Estimates for ideal, clean interfaces

Within surrogate r2SCAN+rVV10, monoclinic Ni<sub>3</sub>Sn<sub>4</sub>(001) deposited on tetragonal Ca<sub>4</sub>As<sub>2</sub>O(001) (remark: this method failed a lab check: work of separation) is found to have an ideal work of separation (W<sub>sep</sub>) of 1.01 J/m². tetragonal Zr<sub>2</sub>Ni(110) deposited on fcc copper(110) was studied in surrogate r2SCAN+rVV10, where its ideal work of separation (W<sub>sep</sub>) equals 3.72 J/m². Within surrogate r2SCAN+rVV10, cubic AuZn(110) deposited on cubic YPd<sub>3</sub>(100) is found to have an ideal work of separation (W<sub>sep</sub>) of 3.15 J/m². Pm-3m BaZrO3(100) on I4/mmm Ba2PbO4(001) was studied in surrogate r2SCAN+rVV10, where its ideal work of separation (W<sub>sep</sub>) equals 2.67 J/m². Within surrogate r2SCAN+rVV10, monoclinic Cu<sub>6</sub>Sn<sub>5</sub>(001) deposited on face-centered cubic platinum(110) is found to have an ideal work of separation (W<sub>sep</sub>) of 3.69 J/m². Within surrogate r2SCAN+rVV10, the interface between titanium nitride (001) and strontium oxide (001) (remark: this method failed a lab check: a work of adhesion's change between two substrates) is found to have a separation work of 0.81 J/m². monoclinic niobium triselenide (001) deposited on rhombohedral Ba<sub>2</sub>NF(0001) was studied in surrogate r2SCAN+rVV10 (remark: this method failed a lab check: work of separation), where its ideal work of separation (W<sub>sep</sub>) equals 0.62 J/m². tetragonal diplatinum silicide (100) deposited on tetragonal strontium molybdate (001) was studied in surrogate r2SCAN+rVV10 (remark: this method failed a lab check: work of separation), where its ideal work of separation (W<sub>sep</sub>) equals 0.6 J/m². Within surrogate r2SCAN+rVV10, full-Heusler Co<sub>2</sub>MnGe(110) deposited on ilmenite-type calcium stannate (10-14) (remark: this method failed a lab check: work of separation) is found to have an ideal work of separation (W<sub>sep</sub>) of 1.85 J/m². A15 tungsten(110) deposited on L12 PaIr<sub>3</sub>(110) was studied in surrogate r2SCAN+rVV10, where its ideal work of separation (W<sub>sep</sub>) equals 5.8 J/m². Within surrogate r2SCAN+rVV10, the interface between AgMg(110) and N-terminated tungsten carbide-structured tantalum nitride (0001) (remark: this method has passed no lab check, and failed one on pairs that react) is found to have a separation work of 3.34 J/m². fcc copper(100) deposited on 413 MAX phase AlTi<sub>4</sub>N<sub>3</sub>(0001) was studied in surrogate r2SCAN+rVV10, where its ideal work of separation (W<sub>sep</sub>) equals 4.56 J/m². Within surrogate r2SCAN+rVV10, trigonal SrZn<sub>2</sub>P<sub>2</sub>(0001) deposited on NaCl-type lithium iodide (111) is found to have an ideal work of separation (W<sub>sep</sub>) of 0.7 J/m². L12 trinickel silicide (100) deposited on rhombohedral barium hexafluoronickelate(IV) (10-10) was studied in surrogate r2SCAN+rVV10 (remark: this method failed a lab check: work of separation), where its ideal work of separation (W<sub>sep</sub>) equals 2.21 J/m². tetragonal Nb<sub>5</sub>Ge<sub>3</sub>(110) deposited on cubic Mo<sub>3</sub>Ge(100) was studied in surrogate r2SCAN+rVV10, where its ideal work of separation (W<sub>sep</sub>) equals 4.58 J/m². Within surrogate r2SCAN+rVV10, monoclinic titanium monoxide (201) deposited on rhombohedral NaInSe<sub>2</sub>(10-14) (remark: this method failed a lab check: work of separation) is found to have an ideal work of separation (W<sub>sep</sub>) of 2.05 J/m².